Estimates from a network trained on simulations for known or invented materials (not first-principles results).

[ML-DFT (r2SCAN)] Ag2CrO4 (Fd-3m): heat of formation = -1.10 eV per atom
[ML-DFT (r2SCAN)] Sc3TiSe4 (Cmmm): heat of formation = -1.70 eV per atom
[ML-DFT (r2SCAN)] Ba2ZnGa5 (Cmcm): heat of formation = -0.43 eV per atom
[ML-DFT (r2SCAN)] LiBiSe2 (Fd-3m): heat of formation = -0.82 eV per atom